Estimated by a model fitted to DFT

At the ML-r2SCAN+rVV10 level, the cubic pyrochlore Ca₂Nb₂O₇ (110)/thortveitite-type In₂Si₂O₇ (010) interface shows a work of separation (WoS) of 0.9 J/m^2.
At the ML-r2SCAN+rVV10 level, P-3m1 Sc2C(0001) on Pm-3m MgPd(111) shows a work of separation (WoS) of 2.9 J/m^2.
According to ML-r2SCAN+rVV10, the cubic ZnSe (111)A/cubic SrF₂ (111) interface has a work of separation (WoS) of 0.6 J/m^2.
At the ML-r2SCAN+rVV10 level, the orthorhombic ZrPtGe (100)/orthorhombic BaZnF₄ (110) interface (remark: this method failed a lab check: work of separation) shows a work of separation (WoS) of 2.1 J/m^2.